Machine-learning estimates, not calculations

[ML-estimated HSE06] wurtzite GaN, substitutional Y on the Ga sublattice next to interstitial Li: reaction energy gain for Y_Ga(0) + Li_i(+1) → Y_Ga–Li_i(+1) = 0.11 eV